Surrogate-model predictions

Q: What does estimated r²SCAN+rVV10 give for the HfB₁₂ (111) [Fm-3m]/La₂Si₂O₇ (001) [P2₁/c] interface (remark: this method failed a lab check: work of separation)?
A: The work of separation W_sep is 1.33 J/m2.